Within ML-r2SCAN+rVV10, the Ru(0001)/monolayer SnS junction is found to have a work of adhesion W_adh for rigid separation of 2.34 J/m^2.
Within ML-r2SCAN+rVV10, the Pt(110)/monolayer antimonene junction is found to have a work of adhesion W_adh for rigid separation of 3.27 J/m^2.
Within ML-r2SCAN+rVV10, monolayer PtS2 on CuZn(110) is found to have a work of adhesion W_adh for rigid separation of 0.99 J/m^2.
Within ML-r2SCAN+rVV10, the Os(0001)/monolayer InSe junction is found to have a work of adhesion W_adh for rigid separation of 2.15 J/m^2.
Within ML-r2SCAN+rVV10, the Zn(101̄0)/monolayer phosphorene junction is found to have a work of adhesion W_adh for rigid separation of 0.51 J/m^2.
Within ML-r2SCAN+rVV10, monolayer PtSe2 on Cr(110) is found to have a work of adhesion W_adh for rigid separation of 2.25 J/m^2.
Within ML-r2SCAN+rVV10, the RhTe₂/monolayer PtTe₂ junction is found to have a work of adhesion W_adh for rigid separation of 0.53 J/m^2.
the Pd(111)/monolayer antimonene junction was studied in ML-r2SCAN+rVV10, where its work of adhesion W_adh for rigid separation equals 2.09 J/m^2.